Surrogate-model predictions (not calculations).

monoclinic Cu2GeSe3 (010) on a cubic InAs (110) substrate was studied in ML-r²SCAN+rVV10 with HSE06 band edges, where its band offset VBM(Cu2GeSe3) − VBM(InAs) equals 0.27 eV.
Within ML-r²SCAN+rVV10 with HSE06 band edges, P21/c La2Si2O7(001) on P63/mmc WSe2(0001) is found to have a band offset VBM(La2Si2O7) − VBM(WSe2) of -2.31 eV.
cubic CaS (100) on a trigonal Nd2O2Se (01-11) substrate was studied in ML-r²SCAN+rVV10 with HSE06 band edges (remark: 4f levels left out), where its band offset VBM(CaS) − VBM(Nd2O2Se) equals -0.42 eV.
Within ML-r²SCAN+rVV10 with HSE06 band edges, cubic ScN (100) on an orthorhombic LaLuO3 (111) substrate is found to have a band offset VBM(ScN) − VBM(LaLuO3) of 2.19 eV.